InAs/InAs0.625P0.1875Sb0.1875 on CdS0.625Se0.375(110)
functional: ML-HSE06 + spin-orbit coupling
remark: this method failed a lab check
VBM of InAs relative to InAs0.625P0.1875Sb0.1875: -0.18 eV

Al0.8125In0.1875N–Ga0.5Al0.5N heterointerface on Al0.35Ga0.65N(0001)
functional: ML-HSE06 + spin-orbit coupling
remark: this method failed a lab check
VBM of In0.1875Al0.8125N relative to Al0.5Ga0.5N: 0.06 eV

carbon–Ge0.375Si0.625 heterointerface on Ge(001)
functional: ML-HSE06 + spin-orbit coupling
remark: this method failed a lab check
VBM of C relative to Si0.625Ge0.375: -0.79 eV

Ga0.4375In0.5625P–Ga0.0625In0.9375P heterointerface on GaAs(110)
functional: ML-HSE06 + spin-orbit coupling
remark: this method failed a lab check
VBM of In0.5625Ga0.4375P relative to In0.9375Ga0.0625P: -0.18 eV

Ga0.1875Al0.8125As–Ga0.5625In0.4375P heterointerface on In0.4375Al0.5625As(001)
functional: ML-HSE06 + spin-orbit coupling
remark: this method failed a lab check
VBM of Al0.8125Ga0.1875As relative to In0.4375Ga0.5625P: -0.05 eV

Ga0.5In0.5As–GaP0.3125As0.6875 heterointerface on InP(001)
functional: ML-HSE06 + spin-orbit coupling
remark: this method failed a lab check
VBM of In0.5Ga0.5As relative to GaAs0.6875P0.3125: -0.11 eV

Ga0.3125In0.6875As–Al0.875In0.125As heterointerface on AlAs0.1875Sb0.8125(001)
functional: ML-HSE06 + spin-orbit coupling
remark: this method failed a lab check
VBM of In0.6875Ga0.3125As relative to In0.125Al0.875As: 0.25 eV

Ge0.09375Si0.90625–Ge0.59375Si0.40625 heterointerface on Si0.5Ge0.5(001)
functional: ML-HSE06 + spin-orbit coupling
remark: this method failed a lab check
VBM of Si0.90625Ge0.09375 relative to Si0.40625Ge0.59375: -0.31 eV

gallium antimonide–In0.9375Al0.0625As0.8125Sb0.1875 heterointerface on InAs0.875P0.125(001)
functional: ML-HSE06 + spin-orbit coupling
remark: this method failed a lab check
VBM of GaSb relative to In0.9375Al0.0625As0.8125Sb0.1875: 0.42 eV

AlSb0.5As0.5–indium phosphide heterointerface on GaAs0.375P0.625(001)
functional: ML-HSE06 + spin-orbit coupling
remark: this method failed a lab check
VBM of AlAs0.5Sb0.5 relative to InP: 0.57 eV

Ga0.5Al0.5As–GaP0.4375As0.5625 heterointerface on Ge(110)
functional: ML-HSE06 + spin-orbit coupling
remark: this method failed a lab check
VBM of Al0.5Ga0.5As relative to GaAs0.5625P0.4375: -0.15 eV

In0.25Al0.75N/Al0.6875Ga0.3125N on In0.1875Al0.8125N(0001)
functional: ML-HSE06 + spin-orbit coupling
remark: this method failed a lab check
VBM of In0.25Al0.75N relative to Al0.6875Ga0.3125N: 0.21 eV

Hg0.1875Mg0.8125S0.75Te0.25/Al0.4375Ga0.5625As on In0.125Al0.875As(001)
functional: ML-HSE06 + spin-orbit coupling
remark: this method failed a lab check
VBM of Hg0.1875Mg0.8125S0.75Te0.25 relative to Al0.4375Ga0.5625As: -0.82 eV

In0.9375Ga0.0625As/InP0.75Sb0.25 on In0.25Ga0.75As(001)
functional: ML-HSE06 + spin-orbit coupling
remark: this method failed a lab check
VBM of In0.9375Ga0.0625As relative to InP0.75Sb0.25: -0.06 eV

In0.625Al0.375As0.5P0.5–In0.875Al0.125As0.8125P0.1875 heterointerface on GaSb(001)
functional: ML-HSE06 + spin-orbit coupling
remark: this method failed a lab check
VBM of In0.625Al0.375As0.5P0.5 relative to In0.875Al0.125As0.8125P0.1875: -0.09 eV

MgS0.25Se0.625Te0.125–Al0.5In0.5As heterointerface on InP(001)
functional: ML-HSE06 + spin-orbit coupling
remark: this method failed a lab check
VBM of MgS0.25Se0.625Te0.125 relative to In0.5Al0.5As: -1.19 eV

Ge0.34375Si0.65625–Ge0.5Si0.5 heterointerface on Si0.75Ge0.25(001)
functional: ML-HSE06 + spin-orbit coupling
remark: this method failed a lab check
VBM of Si0.65625Ge0.34375 relative to Si0.5Ge0.5: -0.16 eV

Ge0.96875Si0.03125–aluminum arsenide heterointerface on Si0.84375Ge0.15625(001)
functional: ML-HSE06 + spin-orbit coupling
remark: this method failed a lab check
VBM of Si0.03125Ge0.96875 relative to AlAs: 1.22 eV

Ge0.5Si0.5–Ge0.46875Si0.53125 heterointerface on Ge(001)
functional: ML-HSE06 + spin-orbit coupling
remark: this method failed a lab check
VBM of Si0.5Ge0.5 relative to Si0.53125Ge0.46875: 0.01 eV

In0.4375Al0.5625As0.625Sb0.375–Ga0.5625Al0.4375Sb heterointerface on Al0.375Ga0.625Sb(110)
functional: ML-HSE06 + spin-orbit coupling
remark: this method failed a lab check
VBM of In0.4375Al0.5625As0.625Sb0.375 relative to Al0.4375Ga0.5625Sb: -0.34 eV

germanium–In0.3125Ga0.6875P0.9375Sb0.0625 heterointerface on Ge(110)
functional: ML-HSE06 + spin-orbit coupling
remark: this method failed a lab check
VBM of Ge relative to In0.3125Ga0.6875P0.9375Sb0.0625: 0.80 eV

Al0.6875Ga0.3125As0.6875P0.3125/In0.25Al0.75P on Ge(110)
functional: ML-HSE06 + spin-orbit coupling
remark: this method failed a lab check
VBM of Al0.6875Ga0.3125As0.6875P0.3125 relative to In0.25Al0.75P: 0.37 eV

Sn0.09375Ge0.90625–Ga0.0625Al0.9375As heterointerface on GaAs(110)
functional: ML-HSE06 + spin-orbit coupling
remark: this method failed a lab check
VBM of Ge0.90625Sn0.09375 relative to Al0.9375Ga0.0625As: 1.41 eV

AlAs0.6875P0.3125/Al0.8125Ga0.1875As0.3125P0.6875 on GaP(001)
functional: ML-HSE06 + spin-orbit coupling
remark: this method failed a lab check
VBM of AlAs0.6875P0.3125 relative to Al0.8125Ga0.1875As0.3125P0.6875: 0.15 eV